Estimates for ideal, clean interfaces

Within surrogate r2SCAN+rVV10, I4/m Ga2Te5(121) deposited on Fm-3m NaBr(100) is found to have a work of separation of 0.22 J/m².
P63/mmc TaS2(0001) deposited on Fd-3m C(111) was studied in surrogate r2SCAN+rVV10 (remark: this method failed a lab check: work of separation), where its work of separation equals 1.38 J/m².
Fm-3m ZrN(100) on Pnma SrHfO3(001) was studied in surrogate r2SCAN+rVV10 (remark: this method failed a lab check: work of separation), where its work of separation equals 1.81 J/m².
Pm-3n W(111) deposited on Fm-3m AcH2(111) was studied in surrogate r2SCAN+rVV10, where its work of separation equals 3.03 J/m².
an In(101) coating on PbF2(110) (fluorite structure) was studied in surrogate r2SCAN+rVV10 (remark: this method failed a lab check: a work of adhesion's change between two substrates), where its work of separation equals 0.38 J/m².
Within surrogate r2SCAN+rVV10, Im-3m Mo(100) deposited on P212121 BaGeO3(001) (remark: this method failed a lab check: work of separation) is found to have a work of separation of 1.18 J/m².
Within surrogate r2SCAN+rVV10, P63/mmc Nb2AlC(10-10) deposited on Im-3m Nb(100) is found to have a work of separation of 3.24 J/m².
Within surrogate r2SCAN+rVV10, Pm-3m TmIn3(110) on P63/mmc LiO(11-20) (remark: this method failed a lab check: work of separation) is found to have a work of separation of 3.23 J/m².